Estimates, from a fitted model

# ML-estimated volume per atom [Å³/atom]; ML-estimated thermal conductivity λ [W/mK]
BTe6H4SeN2F3 = 18.65, 1.0
O6PdSr3Zn = 13.52, 1.6
K2HoTePO8 [Ibca] = 14.42, 1.3
C6Hf15Br2N = 16.36, 13
TmN2Tl2 = 17.59, 5.2
Y0.9Lu0.1MnO3 = 12.08, 2.9
Ge2SiZr = 17.62, 21
CrGeO3 = 11.15, 8
K4Eu3N18C4O3 [Cc] = 15.04, 3.0
K2HfTl2Te4 = 35.7, 0.42
Ag2HgSeBr2 = 27.6, 0.20
RbAgH4C5O7 = 11.63, 1.3
Eu4P2O [I4/mmm] = 25.4, 1.6
Si8H2O8Os3S2 = 14.89, 4.9
Ba2Zn2BrF7 = 16.44, 1.2
Sn3ClF5 [P21/c] = 19.60, 1.1